Surrogate-model predictions

ML-predicted r2SCAN+rVV10 predicts that MnPt (110) on TbMg (110) has an interfacial work of separation of 3.08 J m⁻².
ML-predicted r2SCAN+rVV10 gives Fm-3m Ni(111) on P-6m2 WC(10-11) an interfacial work of separation of 4.48 J m⁻².
ML-predicted r2SCAN+rVV10 gives Sr3V2O8 (0001) on BeO (0001)A an interfacial work of separation of 2.25 J m⁻².
ML-predicted r2SCAN+rVV10 gives Pm-3m FeRh(100) on R-3m KBiS2(10-14) (remark: this method failed a lab check: work of separation) an interfacial work of separation of 2.69 J m⁻².